Estimates, from a fitted model

Columns: ML-estimated band gap [eV]; ML-estimated static dielectric constant
Dy3MnWBr3O8: 2.56 13.1
Ge1 Mg1 Nd2 O6: 5.15 18.8
Tl3RbPb3Br10: 2.79 28.1
TaCl4.6O0.4: 3.19 5.8
lithium yttrium sulfide LiYS2: 3.60 14.7
Br3 Ge1 H6 N3 O1 (P2_1/c): 3.75 5.00
CsSmGeSe3.8O0.2: 2.23 10.8
KGaS2: 3.65 8.5
indium aluminum gallium antimonide In0.8Al0.2GaSb2: 0.56 16.0
Ba4 Sb3 Sn5 Te19: 0.60 29.2
terbium neodymium chromium oxide TbNdCr2O6: 2.97 20.0
gallium indium sulfide Ga1.96In0.04S3: 3.02 9.7
barium magnesium beryllium phosphide BaMg4Be4P6: 1.63 15.3
Bi0.48Sb1.52Se2.73S0.27: 0.99 98
neodymium erbium sulfide NdErS3: 2.27 19.2
barium manganese selenide BaMn2Se4: 1.19 14.6